Au$_6$Pt$_9$IrMgLa$_4$ in #64 by ML-r2SCAN → unscreened plasma frequency 2.75 eV
CuMgTh in #38 by ML-r2SCAN → estimated bandgap energy 0.00 eV
Si$_{0.49}$Li$_{0.31}$Zr$_{0.2}$O$_{1.535}$ glass by ML-r²SCAN+rVV10 (remark: a learned potential made the glass) → Young's modulus of elasticity 79 GPa
amorphous Si89Sr11 oxynitride with 48% N by ML-r2SCAN (remark: a learned potential made the glass) → static dielectric constant 7.34
La0.5Y0.5InO3/LaSc0.25Lu0.75O3 on SrTiO3(001) by an ML model of a dielectric-dependent hybrid + SOC (remark: this method failed a lab check) → VBM of La$_{0.5}$Y$_{0.5}$InO$_3$ relative to LaSc$_{0.25}$Lu$_{0.75}$O$_3$ -0.24 eV
VSiBW$_2$ in #139 by ML-PBEsol → G 162 GPa
interface of KTa$_{0.25}$Nb$_{0.75}$O$_3$ with Y$_{0.5}$Bi$_{0.5}$ScO$_3$ (substrate: LaAlO$_3$(001)) by an ML model of a dielectric-dependent hybrid + SOC (remark: this method failed a lab check) → VBM of KTa$_{0.25}$Nb$_{0.75}$O$_3$ relative to Y$_{0.5}$Bi$_{0.5}$ScO$_3$ -1.23 eV
Al$_3$Zn$_2$La$_3$ in #63 by ML-r2SCAN → K$_0$ 55 GPa
LaB$_3$O$_6$ in #15, chlorine-on-oxygen substitution, under the most favorable growth conditions for the defect by ML-r²SCAN with HSE06 band edges (remark: further charges may be stable) → E$_{form}$ (E$_F$ at midgap) 2.19 eV
NbRuO$_4$ in #65, (110) surface plane by ML-r²SCAN+rVV10 → γ$_{surf}$ 1.47 J/m2
AlBO3 in P21/m, interstitial O by ML-HSE06 (remark: further charges may be stable) → (+/0) CTL above the VBM 0.95 eV
V$_5$CdTl$_4$O$_{15}$Cl in #75 by ML-r²SCAN+rVV10 → κ$_L$ (avg., isotopically pure, 300 K, r2SCAN-BTE) 0.82 W/m-K
FeY$_3$O$_6$ in #2, (110) surface plane, from the bulk band edges by ML-r2SCAN → VBM depth below vacuum 5.05 eV
Fd-3m ZnGa2O4(100) on P21/c Ba2TiO4(001) by ML-r²SCAN+rVV10 with HSE06 band edges → VBM of ZnGa$_2$O$_4$ relative to Ba$_2$TiO$_4$ -1.30 eV
ZnP$_2$ in #14, oxygen-on-phosphorus substitution by ML-DD-RSH-CAM (remark: further charges may be stable) → (0/-) CTL above the VBM 0.95 eV
Ti$_2$Ca$_3$S$_7$ in #36 by ML-r2SCAN (remark: without LO-TO splitting) → highest Γ-point phonon frequency 405 cm-1
AlInAs$_2$ (100) [zincblende (110)]/RbBr (110) interface by ML-r²SCAN+rVV10 with HSE06 band edges → VBM of AlInAs$_2$ relative to RbBr 3.02 eV
GaAg$_3$SrSe$_4$ in #52 by ML-r2SCAN → hole effective mass m$_p$* 0.75 m_0
Nb$_2$O$_5$ in #15, (010) surface plane by ML-r2SCAN → VBM depth below vacuum 7.90 eV
GaKS$_2$ in #122 by ML-r²SCAN+rVV10 → G 14.6 GPa
diamond (111) contacted by NiAs by ML-r²SCAN with HSE06 band edges (remark: this method failed a lab check) → electron barrier height 4.16 eV
MnCo2Ni in I-4m2 by ML-r2SCAN → estimated bandgap energy 0.00 eV
VCaF$_6$ in #2 by ML-r2SCAN → estimated bandgap energy 0.76 eV
TaSiWO$_x$N$_y$ glass (Ta:Si:W = 49:41:10, O:N = 61:39) by ML-r²SCAN with HSE06's shift (remark: a learned potential made the glass; this method failed a lab check) → estimated E$_{Tauc}$ 3.41 eV